## InGaTeO6 [P-31c]
ML-r2SCAN results
remark: without LO-TO splitting
top optical phonon: 745 cm⁻¹

## BaZrN2 [R-3m], (01-12) surface
ML-r2SCAN results
ionization potential: 2.3 eV

## ZnSe/Al0.4375Ga0.5625As on GaAs(001)
ML-HSE06 + SOC results
remark: this method failed a lab check
hole barrier from the first layer into the second: -0.7 eV

## ZnSnSbAs [R3m]
ML-r²SCAN+rVV10 results
shear modulus: 27 GPa

## NbRuS4 homobilayer
ML-r²SCAN+rVV10 results
remark: this method failed a lab check
work of separation: 0.37 J/m²

## Ru(10-10)/SrS2(112) Schottky contact
ML-r²SCAN+rVV10 with HSE06 band edges results
remark: this method failed a lab check
electron barrier: 1.4 eV

## SnO2(110) covered by MoO3(100)
ML-r²SCAN+rVV10 with HSE06 band edges results
valence offset (film less substrate): -0.8 eV

## Na2CuV2O4F6·2H2O [P21/c], (21-1) surface, from the bulk band edges
ML-HSE06 results
ionization potential: 8.1 eV

## amorphous As54Sb17Te8Se21 (at.%)
ML-r²SCAN+D3 results
remark: a learned potential made the glass
formation energy: 0.0 eV/atom

## CaTi5Ru6 [Immm]
ML-r2SCAN results
bulk modulus: 189 GPa

## Na2LiNbSi4O12 [P21]
ML-r2SCAN results
electronic permittivity: 2.7

## V9Ni2Si [P-3c1], (01-14) surface
an ML model of the study of adsorption in HSE06 (starting from r²SCAN's structures) results
adsorption energy of F by HSE06: -2.3 eV